# Learned estimates of DFT results for possibly hypothetical materials (not simulated directly)

Crystal & Space group & Functional & Absorption of a small sphere in water (700 to 1350 nm) [μm²/μm³] \\
\hline
Ba1 Ca1 Mg1 Zn2 & #119 & ML-DFT-r2SCAN & 5.1 \\